Learned estimates of DFT results for known or invented materials (not first-principles results)

We ran ML-r2SCAN+rVV10 and HSE06 on tetragonal Ac9Mn3AlGa2Se21 [#112] and found that its electronic permittivity is 6.60.
We ran ML-r2SCAN on orthorhombic InSbSe3 [#62] and found that its electronic permittivity by r2SCAN is 10.3.
We ran ML-r2SCAN on tetragonal Np4Sn2Te6WSe4 [#112] and found that its electronic permittivity by r2SCAN is 15.1.
When monoclinic ordered Ba0.75Ca1.25Si [#6] is calculated with ML-r2SCAN, the electronic permittivity by r2SCAN is 13.6.
When Ag2HgSnTeS3 [Cm] is calculated with ML-r2SCAN, the electronic permittivity by r2SCAN is 9.7.
We ran ML-r2SCAN on triclinic Y11WF36 [#1] and found that its electronic permittivity by r2SCAN is 2.60.
When Zr2TiO6 [Pbcn] is calculated with ML-r2SCANh, the electronic permittivity is 4.99.
We ran ML-r2SCAN and HSE06 on monoclinic Al2AsPO7 [#8] and found that its electronic permittivity is 2.87.
When tetragonal Y3BiSe2S4 [#111] is calculated with ML-r2SCAN, the electronic permittivity by r2SCAN is 10.1.
We ran ML-r2SCAN on BeSnN2 [Pm] and found that its electronic permittivity by r2SCAN is 5.99.
When orthorhombic Rb2HgSe2 [#72] is calculated with ML-HSE06, the electronic permittivity is 4.31.
We ran ML-r2SCAN on hexagonal Ca5(AsO4)3F [#176] and found that its electronic permittivity is 2.93.
When CuInAsO3I [P-1] is calculated with ML-r2SCAN and r2SCAN+rVV10, the electronic permittivity is 4.92.
When rhombohedral K2Ho2IrO7 [#167] is calculated with ML-HSE06, the electronic permittivity is 4.50.
We ran ML-r2SCANh on cubic ordered Mg0.75Zn0.25O [#221] and found that its electronic permittivity is 3.34.
When trigonal Pb3BiNiNb3O13 [#144] is calculated with ML-r2SCANh, the electronic permittivity is 5.73.
When rhombohedral Ba3LaTa3O12 [#160] is calculated with ML-HSE06, the electronic permittivity is 4.30.
When BaHfO(BO3) [Pnma] is calculated with ML-HSE06, the electronic permittivity is 4.06.
When triclinic Ge2MoF8 [#2] is calculated with ML-HSE06, the electronic permittivity is 2.77.
We ran ML-HSE06 on SnSiS3 [P21/m] and found that its electronic permittivity is 6.47.
We ran ML-HSE06 on triclinic Mg9Ta2Sb4O24 [#2] and found that its electronic permittivity is 3.53.
We ran ML-r2SCAN on LiBiSe2 [R-3m] and found that its electronic permittivity is 11.1.
We ran ML-HSE06 on monoclinic ZnP2S6 [#15] and found that its electronic permittivity is 5.34.
When orthorhombic KInF4 [#62] is calculated with ML-HSE06, the electronic permittivity is 2.05.